Estimated by a model fitted to DFT

{"formula": "BN", "sg": "F-43m", "case": "F atom occupying a N site paired with O replacing a N atom", "xc": "ML-estimated HSE06", "remark": "shallow levels aren't counted", "transition level below conduction band (+1/-1) [eV]": 1.13}
{"formula": "2H-WSe2", "sg": "P63/mmc", "case": "B replacing a W atom next to a Hf_W substitution", "xc": "surrogate HSE06", "binding energy (positive if they attract) (B_W(-1) + Hf_W(-2) → B_W–Hf_W(-3)) [eV]": -0.34}
{"formula": "c-In2O3", "case": "1NN complex of one Ba atom in place of a host In atom with the F_i defect", "xc": "estimated HSE06", "remark": "shallow levels aren't counted", "transition level above valence band (-1/-2) [eV]": 1.42}
{"formula": "fluorite CaF2", "case": "Hf on interstitial sites in charge state +4", "xc": "ML-estimated HSE06", "rate-limiting migration barrier [eV]": 2.98}
{"formula": "monoclinic HfO2", "sg": "P21/c", "case": "complex of Be replacing a Hf atom and a Hf vacancy", "xc": "surrogate HSE06", "binding energy with the Fermi level at mid-gap [eV]": -0.92}
{"formula": "wurtzite GaN", "case": "Cd on Ga's site next to Y on Ga's site", "xc": "ML-HSE06", "remark": "shallow levels aren't counted", "E_C − ε(0/-1) [eV]": 2.7}
{"formula": "Si-I", "case": "V_Si-Ni_i pair", "xc": "ML-estimated HSE06", "binding energy (attraction positive) for v_Si(-1) + Ni_i(0) → v_Si–Ni_i(-1) [eV]": 1.48}
{"formula": "ZnTe", "sg": "F-43m", "case": "migration of interstitial chromium, zinc-blende, charge +2", "xc": "ML-estimated r2SCAN", "kinetic barrier to long-range diffusion [eV]": 0.55}
{"formula": "SiC", "sg": "P63mc", "case": "interstitial Ca diffusion, 4H, charge +2", "xc": "surrogate HSE06", "long-range migration barrier [eV]": 2.43}
{"formula": "Al2O3", "sg": "R-3c", "case": "cobalt migration by the interstitial mechanism, corundum, charge +2", "xc": "ML-estimated r2SCAN", "migration barrier [eV]": 3.2}
{"formula": "cubic diamond (C)", "case": "first-neighbour pair formed by an extra Fe atom between lattice sites and P on the C sublattice", "xc": "ML-estimated HSE06", "Fermi-level-dependent binding energy at the valence band's top [eV]": -1.76}
{"formula": "rock-salt MgO", "case": "P_O substitution next to Sc at a Mg site", "xc": "surrogate HSE06", "binding energy (positive if they attract) (Fermi level at the valence band's top) [eV]": -1.96}
{"formula": "Y2O3", "case": "interstitial Pd in the +4 charge state, bixbyite", "xc": "ML-r2SCAN", "migration barrier [eV]": 1.81}
{"formula": "wurtzite ZnO", "sg": "P63mc", "case": "Co atom at an interstitial site next to a F atom at an interstitial site", "xc": "estimated HSE06", "defect-pair binding energy for Co_i(+2) + F_i(0) → Co_i–F_i(+2) [eV]": 1.4}
{"formula": "crystalline InGaZnO4, with Ga and Zn ordered in rows", "case": "Sr_Ga substitutional defect in the first coordination shell of F at a site normally held by O", "xc": "ML-HSE06", "energy gain upon F_O(+1) + Sr_Ga(0) → F_O–Sr_Ga(+1) [eV]": 0.58}
{"formula": "germanium", "case": "Si on Ge's site next to interstitial Cl", "xc": "ML-predicted HSE06", "binding energy (positive if they attract) (Si_Ge(0) + Cl_i(+1) → Si_Ge–Cl_i(+1)) [eV]": 0.28}